* Zr<sub>2</sub>Ag<sub>9</sub>P (space group P4/mmm): ML-r²SCAN lightness in the CIE L*a*b* color space 80.1
* Ba<sub>2</sub>Rh<sub>4</sub>GaSn (space group P-3m1): ML-r²SCAN lightness in the CIE L*a*b* color space 75.3